Surrogate-model predictions

Q: What does ML-r2SCAN+rVV10 give for the Li(110)–Sn-terminated orthorhombic perovskite-type SrSnO3(010) interface (remark: this method failed a lab check: a work of adhesion's change between two substrates)?
A: The work of separation (WoS) is 3.09 J m-2.